Sr2Ag3SnNi4 (#115) | ML-r²SCAN | electronic DOS at the Fermi energy 0.619 per eV per atom
Sc2B3C2 (#65) | ML-r²SCAN | electronic DOS at the Fermi energy 0.279 per eV per atom
ZrPdB4 (#191) | ML-r²SCAN | electronic DOS at the Fermi energy 0.175 per eV per atom
KNiUSe3 (#1) | ML-r2SCAN+rVV10 | electronic DOS at the Fermi energy 0.269 per eV per atom
Y3Ti4Ge2 (#189) | ML-r²SCAN | electronic DOS at the Fermi energy 0.644 per eV per atom
La4Ge7S6 (#229) | ML-r²SCAN | electronic DOS at the Fermi energy 0.277 per eV per atom
Li8InGa3NiAu3 (#216) | ML-r²SCAN | electronic DOS at the Fermi energy 0.295 per eV per atom
Al2Ni11Ag2GeSe6 (#156) | ML-r²SCAN | electronic DOS at the Fermi energy 0.473 per eV per atom
PdPtGe4 (Pnc2) | ML-r²SCAN | electronic DOS at the Fermi energy 0.261 per eV per atom
ScRuCuIn (Pmmm) | ML-r²SCAN | electronic DOS at the Fermi energy 0.484 per eV per atom
Ba6Ag2Au (#14) | ML-r²SCAN | electronic DOS at the Fermi energy 0.88 per eV per atom
Mn2RhGa2 (C2/m) | ML-r²SCAN | electronic DOS at the Fermi energy 0.369 per eV per atom